PS2F2 [P-1], (10-2) surface, from the bulk band edges by ML-HSE06 → valence band maximum below the vacuum level 7.0 eV
glassy Ga₀.₆₈Ta₀.₂₅Sn₀.₀₇O₁.₇₈₅ by ML-r2SCAN+rVV10 (remark: a learned potential made the glass) → modulus of elasticity in tension 105 GPa
interface of KNbO₃ with PbHfO₃ on a (001) BiScO₃ substrate by an ML model of a dielectric-dependent hybrid with spin–orbit coupling (remark: this method failed a lab check) → barrier height for electrons going from KNbO₃ to PbHfO₃ 1.1 eV
Co₂(AsO₄)(OH) [Pnnm] by ML-r2SCAN+U → valence-band hole effective mass 6 m_e
BaCa₄Fe₆Pd₃Rh₃ [R3̄m], Fe vacancy migration, path: the easiest by ML-r2SCAN on a learned potential's paths → migration energy barrier 1.2 eV
GaAs/GaAs0.9375P0.0625 on AlAs0.875Sb0.125(001) by ML-HSE06 with spin–orbit coupling (remark: this method failed a lab check) → barrier height for electrons going from GaAs to GaAs₀.₉₃₇₅P₀.₀₆₂₅ 0.0 eV
Al₂O₃ with a crystalline Zr₃TaN₄ metal gate, with 7 interfacial O atoms per nm² by ML-r²SCAN (remark: a learned potential made the glass; this method failed a lab check) → eWF 4.7 eV
C₈H₂₄N₄O₂₀P₄ [P1̄] by ML-r2SCAN+rVV10 → electron band mass 8 m_e